ZnGaInTe2Se2 (P1) / ML-r2SCAN+rVV10 and r2SCAN / longitudinal g_max 31 mV m/N